Approximate values from a learned model for materials that may not exist.

Calculations on ScMnSi (Pnma) with ML-r²SCAN yield an elastic constant (C13) of 45 GPa.
Calculations on Sc9Ti2Po12S (P4/mmm, No. 123) with ML-r2SCAN+rVV10 yield an elastic constant (C13) of 30 GPa.